Surrogate-model predictions

estimated r²SCAN+rVV10 gives β-Mn-type Mo3Al2C(100) with a tetragonal Ti5Se4(110) overlayer an ideal work of separation of 2.27 J m⁻².